Estimates for ideal, clean interfaces

Crystal, Method, Remark, Interfacial work of separation [J/m^2]
hexagonal neodymium (0001)/lorándite TlAsS2 (001) junction, estimated r2SCAN+rVV10, this method failed a lab check: work of separation, 2.26
β-WP2 (010)/tetragonal hafnium oxide (101) junction, estimated r2SCAN+rVV10, this method failed a lab check: work of separation, 0.76
tetragonal Ba2ZrO4 (001)/orthorhombic silver sulfate (001) junction, estimated r2SCAN+rVV10, -, 0.88
rock-salt protactinium nitride (111)/cubic niobium-germanium (111) junction, estimated r2SCAN+rVV10, -, 3.56
P-3m1 Zr5Te6(10-10) on R-3m KYS2(0001), estimated r2SCAN+rVV10, this method failed a lab check: work of separation, 0.25
P6/mmm TaB2(10-11) on Pnma TiB(210), estimated r2SCAN+rVV10, -, 3.81
I4/mmm In(101) on Fm-3m Fe3Al(110), estimated r2SCAN+rVV10, -, 2.23
hexagonal Ru2B3 (10-12)/tetragonal Nb4N5 (100) junction, estimated r2SCAN+rVV10, -, 2.98